| crystal | symmetry | case | theory | remark | result |
|---|---|---|---|---|---|
| cubic PbS(110)/rhombohedral RbTbS2(10-14) | - | - | ML-r2SCAN+rVV10 with HSE06 band edges | 4f levels left out | valence-band offset (PbS minus RbTbS2) 1.22 eV |
| Rh | Fm-3m | dilute Sc solute | ML-r2SCAN meta-GGA | - | enthalpy of solution from the pure element -2.36 eV |
| SrCaNp2O8 | P2/c | - | ML-r2SCANh | without LO-TO splitting | highest Γ-point phonon frequency 776 1/cm |
| largely disordered LuW/amorphous HfSiO4 stack, with 2 interfacial O atoms per nm² | - | - | ML-r2SCAN meta-GGA | a learned potential made the glass | unrelaxed W_ad 3.34 J/m² |
| hcp Os(0001) deposited on cubic LaS(100) | - | - | ML-r2SCAN+rVV10 | this method failed a lab check | work per unit area to separate the interface into two free surfaces 2.43 J/m² |
| TlMg11O8S4 | P1 | (001) surface | ML-r2SCAN meta-GGA | - | γ_surf 0.52 J/m² |
| C16H13Cl2P | #2 | (001) surface | ML-r2SCAN+rVV10 | - | ionization potential 5.60 eV |
| R-3c InF3(10-14) on P63/mmc WSe2(0001), fit 2 | - | - | ML-r2SCAN+rVV10 with HSE06 band edges | - | valence-band offset (InF3 minus WSe2) -5.41 eV |
| Ba0.5Sr0.5TiO3/Ba0.5Pb0.5HfO3 on KTaO3(001) | - | - | an ML model of a dielectric-dependent hybrid + spin-orbit coupling | this method failed a lab check | conduction-band offset (Ba0.5Pb0.5HfO3 minus Ba0.5Sr0.5TiO3) 0.84 eV |
| cubic MgAl2O4(100)/cubic Cs2TeBr6(100) | - | - | ML-r2SCAN+rVV10 with HSE06 band edges | - | valence-band offset (MgAl2O4 minus Cs2TeBr6) -1.63 eV |
| La9In4C | #87 | - | ML-r2SCAN meta-GGA | - | estimated electronic band gap 0.00 eV |
| YNF8 | #11 | - | ML-HSE06 hybrid DFT | - | estimated electronic band gap 5.37 eV |